# Neural-network predictions for real and hypothetical materials

ML-r2SCAN+rVV10 predicts that glassy Al₂₃.₁Ge₁₈.₉O₂₉N₂₉ (remark: a learned potential made the glass) has an energy of formation of -1.7 eV/atom.

ML-r2SCAN+rVV10 predicts that amorphous Zr56Si44 oxide (remark: a learned potential made the glass) has an energy of formation of -3.3 eV/atom.

ML-r2SCAN+rVV10 gives glassy Si₃₂.₄Al₂.₄O₅₈.₇N₆.₅ (remark: a learned potential made the glass) an energy of formation of -2.7 eV/atom.

ML-r2SCAN+rVV10 gives glassy Zr₁₈.₅Y₁₀.₉B₆.₉O₆₃.₇ (remark: a learned potential made the glass) an energy of formation of -3.6 eV/atom.

ML-r2SCAN+rVV10 gives glassy cobalt-silicon-boron (5 at.% Co, 90 at.% Si and 5 at.% B, density 2.483 g/cm³) (remark: a learned potential made the glass) an energy of formation of 0.2 eV/atom.

ML-r2SCAN+rVV10 gives amorphous Hf49Nb40La11 oxide (remark: a learned potential made the glass) an energy of formation of -3.4 eV/atom.

ML-DFT (r2SCAN) gives melt-quenched amorphous molybdenum-zirconium (82 at.% Mo and 18 at.% Zr) (remark: a learned potential made the glass) an energy of formation of 0.3 eV/atom.

ML-DFT (r2SCAN) predicts that amorphous Al32Co39B29 (remark: a learned potential made the glass) has an energy of formation of -0.2 eV/atom.

ML-r2SCAN+rVV10 predicts that glassy Ta₁₉.₇Hf₄.₆Lu₄Zr₂.₅O₆₉.₃ (remark: a learned potential made the glass) has an energy of formation of -3.3 eV/atom.

ML-r2SCAN+rVV10 gives glassy silicon-antimony-tellurium-sulfur (7 at.% Si, 45 at.% Sb, 37 at.% Te and 11 at.% S) (remark: a learned potential made the glass) an energy of formation of 0.0 eV/atom.

ML-r2SCAN+rVV10 predicts that amorphous Ta57Mg43 oxynitride with 43% N (remark: a learned potential made the glass) has an energy of formation of -2.2 eV/atom.

ML-r2SCAN+rVV10 predicts that glassy C:H (14 at.% H, density 2.665 g/cm³) (remark: a learned potential made the glass) has an energy of formation of 0.5 eV/atom.

ML-r2SCAN+rVV10 predicts that amorphous Na32Ta32Ga19Ag17 oxide (remark: a learned potential made the glass) has an energy of formation of -2.4 eV/atom.

ML-r2SCAN+rVV10 predicts that amorphous Sr91In9 oxide (remark: a learned potential made the glass) has an energy of formation of -2.8 eV/atom.

ML-r2SCAN+rVV10 gives glassy Bi₂₄.₆Ta₁₁O₆₄.₄ (remark: a learned potential made the glass) an energy of formation of -2.0 eV/atom.

ML-r2SCAN+rVV10 predicts that glassy Si₃₃.₉B₅.₁O₃₂.₄N₂₈.₇ (remark: a learned potential made the glass) has an energy of formation of -1.9 eV/atom.